These notes report only estimates from a machine-learned model of what the named methods would give, not calculations or measurements. Some random noise has been added.

Estimated binding energy of the added interstitial for the Ni interstitial added to the dopant-decorated vacancy Al2V in Ge (remark: all defects neutral) (estimated DFT-HSE06): 2.46 eV.
Note on Mo at an interstitial site attached to a single N4V defect in diamond-cubic Ge (Fd-3m): attachment energy (one extra neutral interstitial joining a neutral cluster, positive if bound) with estimated DFT-HSE06 is 1.7 eV.
With estimated DFT-HSE06, the incremental binding energy (separate cluster and interstitial minus the combined complex, all neutral) for Pt at an interstitial site held at a vacancy with one C on neighbouring lattice sites in diamond-cubic Ge is 4.22 eV.
What does estimated DFT-HSE06 give for the interstitial trapping energy (energy before capture minus energy after, neutral charge states throughout) of interstitial Fe added to the vacancy-dopant cluster Te2V in diamond cubic Si (Fd-3m)? 2.38 eV.
For one Zr atom in an interstitial position added to a vacancy whose nearest neighbours include two Ge in Si-I, estimated DFT-HSE06 gives the capture energy (drop in energy on adding one neutral interstitial to the neutral cluster) as 3.14 eV.
If you need the association energy for neutral defects (energy cost of separating the pair) for a defect pair of molybdenum at an interstitial site and a substitutional zirconium dopant (Mo_i–Zr_Ge) in Ge, estimated DFT-HSE06 gives 1.8 eV.
As for a defect pair of a substitutional Fe impurity and an interstitial Zr atom in diamond-cubic germanium (Fd-3m), the pairing energy for neutral pair from neutral constituents (> 0 is attractive) with estimated DFT-HSE06 comes out at 2.91 eV.
Modelling a pair made of a sulfur interstitial and a substitutional ruthenium dopant in diamond-cubic germanium with estimated DFT-HSE06, one finds that the binding energy (positive if they attract) (between neutral defects) is 0.9 eV.
The predicted binding energy (positive if they attract) (between neutral defects) for a defect pair of substitutional niobium on the germanium site and substitutional tungsten on the germanium site in zinc-blende Si0.5Ge0.5 (ordered mixed crystal), using estimated DFT-HSE06, is 1.3 eV.
For reference, the estimated DFT-HSE06 binding energy of the added interstitial for the PV complex in diamond cubic silicon with the Au interstitial attached (remark: all defects neutral) is 6.0 eV.
Q: What is the estimated DFT-HSE06 stepwise interstitial binding energy for one Ta atom in an interstitial position attached to a vacancy decorated with three Sb on adjacent substitutional sites in diamond cubic elemental silicon (Fd-3m) (remark: all defects neutral)? A: about 2.1 eV.
Our estimated DFT-HSE06 estimate of the pair binding energy (neutral defects, > 0 is attractive) for Li on Ge's site next to interstitial Cr in zinc-blende SiGe (F-43m, an ordered alloy) is about 2.5 eV.
